Machine-learning estimates, not calculations

estimated HSE06 gives an Y atom occupying a Zn site next to a Ni interstitial in zincite (ZnO) (remark: shallow levels aren't counted) a +2/+1 level relative to the VBM of 1.67 eV.